ML-DFT (r2SCAN) predicts that amorphous Al$_{0.65}$Si$_{0.35}$O$_{1.552}$N$_{0.082}$ (remark: a learned potential made the glass) has a static dielectric constant ε$_0$ of 6.97. ML-DFT (r2SCAN) predicts that amorphous 49.3Al$_2$O$_3$–37.3MgO–13.4SiO$_2$ (mol%) (remark: a learned potential made the glass) has a static dielectric constant ε$_0$ of 8.3. ML-DFT (r2SCAN) gives amorphous Hf87Y7Lu6 oxide (remark: a learned potential made the glass) a static dielectric constant ε$_0$ of 18.9. ML-DFT (r2SCAN) gives amorphous Sr$_{0.31}$B$_{0.28}$Al$_{0.23}$Si$_{0.18}$O$_{0.574}$N$_{0.574}$ (remark: a learned potential made the glass) a static dielectric constant ε$_0$ of 9.6. ML-DFT (r2SCAN) gives amorphous Hf$_{0.72}$Mg$_{0.23}$Al$_{0.05}$O$_{1.205}$N$_{0.36}$ (remark: a learned potential made the glass) a static dielectric constant ε$_0$ of 19.4. ML-DFT (r2SCAN) gives amorphous Na66Al24Y10 oxide (remark: a learned potential made the glass) a static dielectric constant ε$_0$ of 9.0. ML-DFT (r2SCAN) predicts that amorphous Si55Ga23Sn22 oxide (remark: a learned potential made the glass) has a static dielectric constant ε$_0$ of 6.77. ML-DFT (r2SCAN) gives amorphous Sb$_{26}$Al$_{22}$Te$_{52}$ (remark: a learned potential made the glass) a static dielectric constant ε$_0$ of 23.2.